Calculated results with some random noise added

Calculations on C on O's site next to In on Hf's site in monoclinic HfO2 (space group P21/c) with approximate HSE06 hybrid DFT (remark: the host may rearrange around C_O–In_Hf(+5)) yield a transition level above valence band (+5/+3) of 2.11 eV.